ML-r²SCAN+rVV10 gives a-Zn21.5Si12.6Ge6.5O59.5 (remark: a learned potential made the glass) a modulus of elasticity in tension of 77 GPa. ML-r²SCAN+rVV10 predicts that ML MoS2/TiSe2 has an unrelaxed work of separation W_sep of 0.3 J/m^2. ML-r2SCAN predicts that the (001) surface of PtCoNi2 (P4/mmm) has a surface energy σ of 2.3 J/m^2. ML-r2SCAN gives a (112) slab of calcium zinc arsenide (Ca2Zn4As3) (I-4m2, #119) a WF of 3.7 eV. ML-r²SCAN+rVV10 predicts that C8H4ClP2OAg (P21/c) has an effective hole mass of 4 m_e. ML-r²SCAN+rVV10 with HSE06 band edges predicts that Bi2Te3(0001)/ferroelectric orthorhombic ZrO2(100) has a VBM of Bi2Te3 relative to ZrO2 of 2.7 eV. ML-r²SCAN+rVV10 predicts that Fm-3m BaO(100) on P4/nmm LaCuOS(102) (remark: this method failed a lab check) has a work of interfacial separation of 0.9 J/m^2. ML-r²SCAN with HSE06 band edges gives the point defect V_Ag in SiAg2Sn2GeP6 (Cm, #8) (Δμ at the growth limit of lowest defect ΔHf) (remark: further charges may be stable) a defect formation enthalpy with the Fermi energy at midgap of 0.5 eV. ML-r2SCAN gives a-Si22.1Sc10.7Al2.8O64.4 (remark: a learned potential made the glass) an estimated band gap Eg including band-tail states of 4.3 eV. ML-PBEsol gives Y5SeTe5 (C2/m, #12) an electron-phonon resistivity at 300 K of 38 μΩ·cm. ML-r2SCAN gives a-Al22.2Hf14.8O63 (remark: a learned potential made the glass) a static dielectric constant ε0 of 13. ML-r²SCAN+U predicts that Ag3FeBr2F6 (C2, #5) has a plasma energy of 1.0 eV.